{"compound": "Cmcm FeAl6(001) on Fm-3m NaF(100)", "method": "ML-r2SCAN+rVV10 with HSE06 band edges", "remark": "this method failed a lab check", "n-type Schottky barrier height [eV]": 2.00}
{"compound": "Fm-3m Al(110) on I41/a CaWO4(001)", "method": "ML-r2SCAN+rVV10 with HSE06 band edges", "remark": "this method failed a lab check", "n-type Schottky barrier height [eV]": 0.53}
{"compound": "P-6m2 TaN(10-10) on Fm-3m PbSe(100)", "method": "ML-r2SCAN+rVV10 with HSE06 band edges", "remark": "this method failed a lab check", "n-type Schottky barrier height [eV]": 0.46}
{"compound": "P63/mmc C(0001) on Pm-3m PbTiO3(100)", "method": "ML-r2SCAN+rVV10 with HSE06 band edges", "remark": "this method failed a lab check", "n-type Schottky barrier height [eV]": 1.15}
{"compound": "cubic CdS (110) contacted by LuIr2 (110)", "method": "ML-r2SCAN+rVV10 with HSE06 band edges", "remark": "this method failed a lab check", "n-type Schottky barrier height [eV]": 0.04}
{"compound": "K3Sb (10-11) contacted by Ni3N (10-11)", "method": "ML-r2SCAN+rVV10 with HSE06 band edges", "remark": "this method failed a lab check", "n-type Schottky barrier height [eV]": -0.21}
{"compound": "CaO (100) contacted by ZrS (001)", "method": "ML-r2SCAN+rVV10 with HSE06 band edges", "remark": "this method failed a lab check", "n-type Schottky barrier height [eV]": 2.90}
{"compound": "YScO3 (001) contacted by Ti2AlN (0001)", "method": "ML-r2SCAN+rVV10 with HSE06 band edges", "remark": "this method failed a lab check", "n-type Schottky barrier height [eV]": 1.75}
{"compound": "BaSiO3 (001) contacted by ScSe (100)", "method": "ML-r2SCAN+rVV10 with HSE06 band edges", "remark": "this method failed a lab check", "n-type Schottky barrier height [eV]": 0.96}
{"compound": "ScVO4 (101) contacted by TaSi2 (10-10)", "method": "ML-r2SCAN+rVV10 with HSE06 band edges", "remark": "this method failed a lab check", "n-type Schottky barrier height [eV]": 0.28}
{"compound": "ZnCO3 (10-14) contacted by HgIn (01-12)", "method": "ML-r2SCAN+rVV10 with HSE06 band edges", "remark": "this method failed a lab check", "n-type Schottky barrier height [eV]": 2.03}
{"compound": "RbI (100) contacted by ScB2 (0001)", "method": "ML-r2SCAN+rVV10 with HSE06 band edges", "remark": "this method failed a lab check", "n-type Schottky barrier height [eV]": 1.76}
{"compound": "Bi2OS2 (001) contacted by NbPd3 (001)", "method": "ML-r2SCAN+rVV10 with HSE06 band edges", "remark": "this method failed a lab check", "n-type Schottky barrier height [eV]": -0.43}
{"compound": "CaMg2As2 (0001) contacted by δ-NbN (100)", "method": "ML-r2SCAN+rVV10 with HSE06 band edges", "remark": "this method failed a lab check", "n-type Schottky barrier height [eV]": 0.74}
{"compound": "HfO2 (011) (Pbca) contacted by MoN (10-10)", "method": "ML-r2SCAN+rVV10 with HSE06 band edges", "remark": "this method failed a lab check", "n-type Schottky barrier height [eV]": 1.91}
{"compound": "Pnma PtSi(101) on P42/nmc ZrO2(101)", "method": "ML-r2SCAN+rVV10 with HSE06 band edges", "remark": "this method failed a lab check", "n-type Schottky barrier height [eV]": 1.93}
{"compound": "monoclinic HfO2 (11-1) contacted by V2GaC (10-10), coincidence cell 2", "method": "ML-r2SCAN+rVV10 with HSE06 band edges", "remark": "this method failed a lab check", "n-type Schottky barrier height [eV]": 1.55}
{"compound": "BaSi2O5 (100) contacted by HfRu (100), coincidence cell 2", "method": "ML-r2SCAN+rVV10 with HSE06 band edges", "remark": "this method failed a lab check", "n-type Schottky barrier height [eV]": 1.22}
{"compound": "PtO2 (110) contacted by MgAu (110)", "method": "ML-r2SCAN+rVV10 with HSE06 band edges", "remark": "this method failed a lab check", "n-type Schottky barrier height [eV]": 0.92}
{"compound": "I4/mmm TiAl3(112) on P42/mnm CoF2(100)", "method": "ML-r2SCAN+rVV10 with HSE06 band edges", "remark": "this method failed a lab check", "n-type Schottky barrier height [eV]": 2.47}
{"compound": "Mg3Nb6O11 (11-20) contacted by Cu3Au (110)", "method": "ML-r2SCAN+rVV10 with HSE06 band edges", "remark": "this method failed a lab check", "n-type Schottky barrier height [eV]": 0.59}
{"compound": "Fm-3m Ir(100) on F-43m NbFeSb(100)", "method": "ML-r2SCAN+rVV10 with HSE06 band edges", "remark": "this method failed a lab check", "n-type Schottky barrier height [eV]": 0.64}
{"compound": "rhombohedral LaAlO3 (10-14) contacted by BaNbO3 (110)", "method": "ML-r2SCAN+rVV10 with HSE06 band edges", "remark": "this method failed a lab check", "n-type Schottky barrier height [eV]": 1.15}
{"compound": "CsGeI3 (11-20) contacted by CuAl2 (110)", "method": "ML-r2SCAN+rVV10 with HSE06 band edges", "remark": "this method failed a lab check", "n-type Schottky barrier height [eV]": 0.52}
{"compound": "NiSi3P4 (100) contacted by fcc Co (110)", "method": "ML-r2SCAN+rVV10 with HSE06 band edges", "remark": "this method failed a lab check", "n-type Schottky barrier height [eV]": 0.57}
{"compound": "CaSe (100) contacted by Pd2B (101)", "method": "ML-r2SCAN+rVV10 with HSE06 band edges", "remark": "this method failed a lab check", "n-type Schottky barrier height [eV]": 1.33}
{"compound": "P-3m1 Ta2C(01-11) on Cmce P(010)", "method": "ML-r2SCAN+rVV10 with HSE06 band edges", "remark": "this method failed a lab check", "n-type Schottky barrier height [eV]": 0.26}
{"compound": "BaSnO3 (100) contacted by TaB (001), coincidence cell 2", "method": "ML-r2SCAN+rVV10 with HSE06 band edges", "remark": "this method failed a lab check", "n-type Schottky barrier height [eV]": -0.64}
{"compound": "In2Si2O7 (110) contacted by ZrRu (100)", "method": "ML-r2SCAN+rVV10 with HSE06 band edges", "remark": "this method failed a lab check", "n-type Schottky barrier height [eV]": 0.28}
{"compound": "BAsO4 (100) contacted by Ta (100)", "method": "ML-r2SCAN+rVV10 with HSE06 band edges", "remark": "this method failed a lab check", "n-type Schottky barrier height [eV]": 1.82}
{"compound": "La2O2S (0001) contacted by NbTe2 (10-1)", "method": "ML-r2SCAN+rVV10 with HSE06 band edges", "remark": "this method failed a lab check", "n-type Schottky barrier height [eV]": 2.70}
{"compound": "MgO (100) contacted by Nb3Al2C (100)", "method": "ML-r2SCAN+rVV10 with HSE06 band edges", "remark": "this method failed a lab check", "n-type Schottky barrier height [eV]": 2.49}